InAs₀.₁₈₇₅P₀.₈₁₂₅/In₀.₆₈₇₅Al₀.₃₁₂₅As heterojunction, strained to InP (110) | ML-HSE06 + spin-orbit coupling (remark: this method failed a lab check) | hole barrier from the first layer into the second: -0.23 eV
In₀.₁₈₇₅Al₀.₂₅Ga₀.₅₆₂₅As/Si₀.₅₉₃₇₅Ge₀.₄₀₆₂₅ heterojunction, strained to Si₀.₆₈₇₅Ge₀.₃₁₂₅ (001) | ML-HSE06 + spin-orbit coupling (remark: this method failed a lab check) | hole barrier from the first layer into the second: 0.02 eV
Zn₀.₇₅Mg₀.₂₅Se/Al₀.₃₇₅Ga₀.₆₂₅As heterojunction, strained to AlP (110) | ML-HSE06 + spin-orbit coupling (remark: this method failed a lab check) | hole barrier from the first layer into the second: -1.01 eV
In0.9375Ga0.0625As0.9375P0.0625/Zn0.75Mg0.25Se0.1875Te0.8125 on InAs(001) | ML-HSE06 + spin-orbit coupling (remark: this method failed a lab check) | hole barrier from the first layer into the second: 0.32 eV
In₀.₃₇₅Ga₀.₆₂₅As₀.₅₆₂₅Sb₀.₄₃₇₅/In₀.₆₈₇₅Al₀.₂₅Ga₀.₀₆₂₅As₀.₉₃₇₅P₀.₀₆₂₅ heterojunction, strained to InAs (110) | ML-HSE06 + spin-orbit coupling (remark: this method failed a lab check) | hole barrier from the first layer into the second: 0.44 eV
Zn₀.₅Cd₀.₅S/In₀.₅₆₂₅Al₀.₄₃₇₅As₀.₃₁₂₅P₀.₆₈₇₅ heterojunction, strained to Ge (110) | ML-HSE06 + spin-orbit coupling (remark: this method failed a lab check) | hole barrier from the first layer into the second: -1.14 eV
In₀.₄₃₇₅Al₀.₄₃₇₅Ga₀.₁₂₅Sb/In₀.₁₂₅Al₀.₂₅Ga₀.₆₂₅As₀.₁₂₅Sb₀.₈₇₅ heterojunction, strained to InP (001) | ML-HSE06 + spin-orbit coupling (remark: this method failed a lab check) | hole barrier from the first layer into the second: 0.11 eV
Si₀.₇₁₈₇₅Ge₀.₂₈₁₂₅/Si₀.₉₆₈₇₅Ge₀.₀₃₁₂₅ heterojunction, strained to Si₀.₅Ge₀.₅ (001) | ML-HSE06 + spin-orbit coupling (remark: this method failed a lab check) | hole barrier from the first layer into the second: 0.12 eV
GaAs/Hg₀.₃₁₂₅Zn₀.₆₂₅Mg₀.₀₆₂₅S heterojunction, strained to GaAs (001) | ML-HSE06 + spin-orbit coupling (remark: this method failed a lab check) | hole barrier from the first layer into the second: 1.12 eV
In₀.₆₂₅Ga₀.₃₇₅As/In₀.₂₅Al₀.₆₂₅Ga₀.₁₂₅Sb heterojunction, strained to InP (001) | ML-HSE06 + spin-orbit coupling (remark: this method failed a lab check) | hole barrier from the first layer into the second: -0.67 eV
Si₀.₇₁₈₇₅Ge₀.₂₈₁₂₅/Ge heterojunction, strained to Si (001) | ML-HSE06 + spin-orbit coupling (remark: this method failed a lab check) | hole barrier from the first layer into the second: -0.77 eV
MgS₀.₈₇₅Te₀.₁₂₅/Al₀.₂₅Ga₀.₇₅As heterojunction, strained to InP (001) | ML-HSE06 + spin-orbit coupling (remark: this method failed a lab check) | hole barrier from the first layer into the second: -1.58 eV
In0.3125Ga0.6875As/Hg0.0625Zn0.9375S0.125Te0.875 on Al0.3125Ga0.6875As(001) | ML-HSE06 + spin-orbit coupling (remark: this method failed a lab check) | hole barrier from the first layer into the second: -0.16 eV
GaSb/Al0.3125Ga0.6875Sb on GaAs(001) | ML-HSE06 + spin-orbit coupling (remark: this method failed a lab check) | hole barrier from the first layer into the second: 0.15 eV
In₀.₂₅Ga₀.₇₅As/In₀.₁₈₇₅Al₀.₂₅Ga₀.₅₆₂₅As₀.₅P₀.₅ heterojunction, strained to Ge (110) | ML-HSE06 + spin-orbit coupling (remark: this method failed a lab check) | hole barrier from the first layer into the second: 0.49 eV
GaAs₀.₃₁₂₅Sb₀.₆₈₇₅/InAs heterojunction, strained to GaAs (110) | ML-HSE06 + spin-orbit coupling (remark: this method failed a lab check) | hole barrier from the first layer into the second: 0.45 eV
Ge/Zn0.9375Cd0.0625S0.125Se0.875 on ZnSe(001) | ML-HSE06 + spin-orbit coupling (remark: this method failed a lab check) | hole barrier from the first layer into the second: 1.52 eV
InAs/Al₀.₁₈₇₅Ga₀.₈₁₂₅As₀.₁₂₅Sb₀.₈₇₅ heterojunction, strained to ZnTe (001) | ML-HSE06 + spin-orbit coupling (remark: this method failed a lab check) | hole barrier from the first layer into the second: -0.47 eV
GaAs₀.₈₁₂₅P₀.₁₈₇₅/Al₀.₅Ga₀.₅As₀.₅Sb₀.₅ heterojunction, strained to Zn₀.₆₂₅Cd₀.₃₇₅Se (001) | ML-HSE06 + spin-orbit coupling (remark: this method failed a lab check) | hole barrier from the first layer into the second: -0.16 eV
In₀.₇₅Al₀.₁₈₇₅Ga₀.₀₆₂₅As₀.₅P₀.₅/Al₀.₆₂₅Ga₀.₃₇₅As₀.₆₈₇₅P₀.₃₁₂₅ heterojunction, strained to GaAs (001) | ML-HSE06 + spin-orbit coupling (remark: this method failed a lab check) | hole barrier from the first layer into the second: 0.30 eV
In₀.₇₅Al₀.₂₅Sb/GaAs₀.₁₈₇₅Sb₀.₈₁₂₅ heterojunction, strained to AlAs₀.₈₇₅Sb₀.₁₂₅ (001) | ML-HSE06 + spin-orbit coupling (remark: this method failed a lab check) | hole barrier from the first layer into the second: 0.31 eV
In₀.₅₆₂₅Al₀.₂₅Ga₀.₁₈₇₅As/MgS heterojunction, strained to InP (001) | ML-HSE06 + spin-orbit coupling (remark: this method failed a lab check) | hole barrier from the first layer into the second: 2.19 eV
GaAs₀.₀₆₂₅Sb₀.₉₃₇₅/Al₀.₆₂₅Ga₀.₃₇₅As₀.₅Sb₀.₅ heterojunction, strained to InAs (001) | ML-HSE06 + spin-orbit coupling (remark: this method failed a lab check) | hole barrier from the first layer into the second: 0.42 eV
In₀.₂₅Al₀.₇₅As₀.₆₈₇₅P₀.₃₁₂₅/Hg₀.₀₆₂₅Mg₀.₉₃₇₅S heterojunction, strained to GaAs (001) | ML-HSE06 + spin-orbit coupling (remark: this method failed a lab check) | hole barrier from the first layer into the second: 1.93 eV
Al₀.₄₃₇₅Ga₀.₅₆₂₅As₀.₂₅Sb₀.₇₅/AlP₀.₁₂₅Sb₀.₈₇₅ heterojunction, strained to CdSe (001) | ML-HSE06 + spin-orbit coupling (remark: this method failed a lab check) | hole barrier from the first layer into the second: 0.24 eV
GaAs0.9375P0.0625/Si0.09375Ge0.78125Sn0.125 on AlAs(001) | ML-HSE06 + spin-orbit coupling (remark: this method failed a lab check) | hole barrier from the first layer into the second: -0.76 eV
GaSb/In₀.₈₁₂₅Al₀.₁₈₇₅As₀.₇₅Sb₀.₂₅ heterojunction, strained to GaSb (110) | ML-HSE06 + spin-orbit coupling (remark: this method failed a lab check) | hole barrier from the first layer into the second: 0.46 eV
InP/Al₀.₈₁₂₅Ga₀.₁₈₇₅P heterojunction, strained to In₀.₃₇₅Al₀.₆₂₅As (001) | ML-HSE06 + spin-orbit coupling (remark: this method failed a lab check) | hole barrier from the first layer into the second: 0.14 eV
InAs₀.₁₈₇₅P₀.₈₁₂₅/In₀.₅Al₀.₅As₀.₅P₀.₅ heterojunction, strained to GaAs (001) | ML-HSE06 + spin-orbit coupling (remark: this method failed a lab check) | hole barrier from the first layer into the second: 0.24 eV
In₀.₂₅Al₀.₃₇₅Ga₀.₃₇₅As/In₀.₅Ga₀.₅As₀.₉₃₇₅P₀.₀₆₂₅ heterojunction, strained to In₀.₃₇₅Al₀.₆₂₅As (001) | ML-HSE06 + spin-orbit coupling (remark: this method failed a lab check) | hole barrier from the first layer into the second: -0.16 eV
In0.3125Al0.3125Ga0.375As0.25Sb0.75/In0.375Al0.625As on InP(001) | ML-HSE06 + spin-orbit coupling (remark: this method failed a lab check) | hole barrier from the first layer into the second: 0.95 eV
Hg₀.₆₂₅Cd₀.₃₇₅Te/MgTe heterojunction, strained to MgTe (001) | ML-HSE06 + spin-orbit coupling (remark: this method failed a lab check) | hole barrier from the first layer into the second: 1.03 eV